formula, symmetry, system, functional, remark, result
barium iron oxide BaFe2O4, Cmc21, -, ML-r2SCAN+rVV10, -, "directionally averaged lattice thermal conductivity κ_l at room temperature for a monoisotopic composition (Peierls–Boltzmann equation, r2SCAN) 2.55 W/(m·K)"
55.1HfO2-36.8SiO2-8.1Ta2O5 glass (mol%), -, -, ML-r2SCAN+rVV10, a learned potential made the glass, E 100 GPa
Ca3Mg3Zn4Cd2Si6, P4/n, -, ML-r2SCAN meta-GGA, -, predicted energy band gap 0.00 eV
Y-In-Sn compound Y2In12Sn7, P-3, -, ML-r2SCAN meta-GGA, -, ħω_p 4.08 eV
kesterite Cu2BeSnSe4, -, "Sn-site Al (AlSn), in the growth that favours it most", ML-r2SCAN with HSE06 band edges, further charges may be stable, midgap formation energy 0.13 eV
SrSeO3, P21/m, O-site F (FO), ML-r2SCAN with HSE06 band edges, further charges may be stable, (+/0) CTL above the VBM 2.73 eV
ZrTiGeO6, P42nm, -, ML-r2SCAN+U+rVV10, -, predicted energy band gap 2.37 eV
titanium platinum silicide Ti2Pt3Si, P63/mmc, (0001) face, ML-r2SCAN meta-GGA, -, E_surf 1.79 J m-2
Ag(100) contact to ML h-BN, -, -, ML-r2SCAN+rVV10, -, unrelaxed work of separation W_sep 0.39 J m-2
Sb4TeSeS2O2, C2, -, ML-r2SCAN meta-GGA, -, m_h* 0.77 mₑ
KCdAsCl6, P21/m, -, ML-r2SCAN+U+rVV10, -, m_h* 4.9 mₑ
Te2O3F2, P-1, O-site N (NO), ML-HSE06 hybrid DFT, further charges may be stable, (+/0) CTL above the VBM 1.22 eV